Machine-learning estimates, not calculations

Crystal; Symmetry; Case; Method; Remark; (-2/-1) CTL above the VBM [eV]
wurtzite AlN; #186; Ag-As pair (Ag_Al–As_N); surrogate HSE; shallow levels aren't counted; 3.13